None of the values below was calculated or measured; each is a machine-learned estimate of what the named method would yield. Some random noise has been added.

The entry for a layer of tin(100) on a substrate of dimolybdenum nitride (101) with H at a dose of 1.0e15 cm^-2 sandwiched between them (remark: this method has passed no lab check, and failed one on pairs that react) records the ML-predicted r2SCAN+rVV10 impurity-modified work of separation as 1.2 J m-2.
Applied to copper(001) on B-terminated tantalum diboride (0001) with Cl at an areal density of 9.8 nm^-2 between them (remark: this method has passed no lab check, and failed one on pairs that react), ML-predicted r2SCAN+rVV10 gives the relaxed work of separation (cost per unit area of detaching the film, with the impurity on the more favourable face) as 0.5 J m-2.
Q: What is the ML-predicted r2SCAN meta-GGA relaxed interfacial work of separation for the titanium(0001)/calcium fluoride (111) boundary decorated with an amount of F equivalent to 2/3 ML (remark: not checked against measurements)? A: 0.7 J m-2.
As for tin(100) on strontium oxide (110) with 0.92 ML of P trapped beneath the film (remark: this method failed a lab check: a work of adhesion's change between two substrates), the interfacial work of separation (both surfaces relaxed, impurity retained by the one that binds it more strongly) with ML-predicted r2SCAN+rVV10 comes out at about 0.5 J m-2.
The entry for silver(001) on hafnium monosilicide (111) with F at a coverage of 0.33 ML between them (remark: not checked against measurements) records the ML-predicted r2SCAN meta-GGA relaxed interfacial work of separation as 1.0 J m-2.
ML-predicted r2SCAN+rVV10 predicts the interfacial work of separation for a film of rhodium(111) on lanthanum phosphate (010) with 4.6 F atoms per square nanometre at the interface (remark: this method failed a lab check: a work of adhesion's change between two substrates) to be about 1.0 J m-2.
Property: work of adhesion (energy per area to part the interface into relaxed surfaces, leaving the impurity where the energy is lower); system: the molybdenum(110)-on-rock salt-type tantalum nitride (001) interface carrying C at a coverage of 3/4 ML (remark: this method has passed no lab check, and failed one on pairs that react); ML-predicted r2SCAN+rVV10 value: 3.52 J m-2.
The impurity-modified work of separation for a layer of Al₃Sc(111) on a substrate of VSi-terminated trivanadium silicide (001) with F at a coverage of 0.90 ML sandwiched between them (remark: not checked against measurements), according to ML-predicted r2SCAN meta-GGA, is about 0.3 J m-2.
Entry for the interface between indium(101) and 4H-type silicon carbide (112̄0) containing a sheet density of 1.0e15 B atoms per cm² (remark: not checked against measurements): ML-predicted r2SCAN meta-GGA work of separation after relaxation = 1.2 J m-2.
The ML-predicted r2SCAN meta-GGA data give the work of separation after relaxation for the tantalum(110)/beryllium oxide (112̄0) interface with Cr at an areal density of 13.1 nm^-2 (remark: not checked against measurements) as 1.5 J m-2.
The predicted interfacial work of separation for lanthanum scandate (100) covered first with F impurities at 1.2e15 cm⁻² and then with nickel monoaluminide (110) (remark: this method failed a lab check: a work of adhesion's change between two substrates), using ML-predicted r2SCAN+rVV10, is about 1.7 J m-2.
This section concerns calcium fluoride (111) coated with rhodium(001), with F impurities at 3.9e14 cm⁻² at the boundary (remark: not checked against measurements), whose relaxed film-substrate work of separation in ML-predicted r2SCAN meta-GGA is about 0.4 J m-2.
The short answer is that the ML-predicted r2SCAN+rVV10 relaxed film-substrate work of separation for the tantalum(110)/molybdenum mononitride (101̄0) interface after the addition of 0.56 ML of O (remark: this method has passed no lab check, and failed one on pairs that react) is 1.9 J m-2.
For titanium aluminide (101) on iridium oxide (100) with 9.9 F atoms per square nanometre between them (remark: not checked against measurements), we find the ML-predicted r2SCAN meta-GGA relaxed work of separation to be 3.24 J m-2.
